triclinic V2MoO8 [P1], O self-interstitial (O_i), in the growth that favours it most
functional: ML-r2SCAN with HSE06 band edges
remark: further charges may be stable
formation energy (charge +1, Fermi level at VBM): 0.81 eV

triclinic SrPt3Zn9 [P-1]
functional: ML-r2SCAN
maximum plasma frequency: 4.95 eV

Zr4CIrS2 [P-3m1]
functional: ML-r2SCAN
Q_LSP (−ε′/ε″) at 633 nm: 0.02

tetragonal In4RhSi [P4/mcc]
functional: ML-r2SCAN
interband ε_2 at 1.25 eV: 43.1

hexagonal BaIr2Al9 [P6/mmm]
functional: ML-r2SCAN
lowest bare plasma energy over all polarisations: 2.91 eV

monoclinic C13H19BO4S [P2_1]
functional: ML-r2SCAN+rVV10 shifted to the HSE06 gap
long-wavelength limit of the optical refractive index n_∞: 1.69

tetragonal Th6CoZn [I4/mmm]
functional: ML-r2SCAN
cohesive energy E_c: 5.25 eV atom⁻¹

tetragonal RbNaHfSe3 [I-42m]
functional: ML-HSE06
estimated E_g (with SOC): 2.55 eV

cubic Na2O (sodium oxide) [Fm-3m]
functional: ML-r2SCAN+rVV10 and r2SCAN
position of the strongest infrared absorption band: 315 cm⁻¹

orthorhombic Tb2Mg3Ni2 [Cmmm]
functional: ML-r2SCAN
Debye temperature: 252 K

orthorhombic YRhGe [Pnma]
functional: ML-r2SCAN
interband ε_2 at 1 eV: 27.5

rhombohedral Bi3PtO6 [R-3], at 300 K
functional: ML-r2SCAN
four-phonon percentage of the total scattering rate of heat-carrying phonons: 8.3

tetragonal Sr9LaNi5O20 [I4]
functional: ML-r2SCAN+U
energy advantage of parallel spin alignment over the best alternative arrangement: 0 meV per magnetic atom

SrUSn5 [P4/mmm]
functional: ML-r2SCAN
E_form (SOC): -0.32 eV atom⁻¹

orthorhombic NiC2N4H2 (nickel hydrogencyanamide) [Pnnm]
functional: ML-r2SCAN+rVV10 and r2SCAN
stabilisation energy of the hole polaron: 115 meV

CaMg2N2 [I4/mcm], Au on Mg's site
functional: ML-r2SCAN, against HSE06's band edges
deepest defect transition level, from the nearer of the VBM and CBM: 1.14 eV

trigonal Zr2Bi8Pd7Pt7 [P3]
functional: ML-r2SCAN
electronic density of states at the Fermi level N(E_F): 0.438 per eV per atom

orthorhombic SrBiLiS3 [Pnma]
functional: ML-r2SCAN
ratio of bulk to shear moduli (K/G): 1.69

monoclinic MgSn2O5 [C2/c], C-for-O substitution (C_O), in the growth that favours it most
functional: ML-r2SCAN with HSE06 band edges
remark: further charges may be stable
formation energy (charge +2, Fermi level at VBM): 0.15 eV

monoclinic Nd2TiVO6 [P2/c]
functional: ML-r2SCAN
combined IR intensity of all vibrational modes: 11279 km/mol

rhombohedral K3Na9BiNb3O16 [R3m]
functional: ML-r2SCAN
largest gap in the vibrational density of states (VDOS): 55 cm⁻¹

monoclinic Nb2RhPt6 [C2/m]
functional: ML-r2SCAN
luminous transmittance of a 10 nm thick film: 12.7 %

trigonal NiNb3F18 [P321]
functional: ML-r2SCAN+rVV10
net magnetization: 0.059 T

BaMg2(CO3)2F2 [P21/c]
functional: ML-r2SCAN
combined IR intensity of all vibrational modes: 7534 km/mol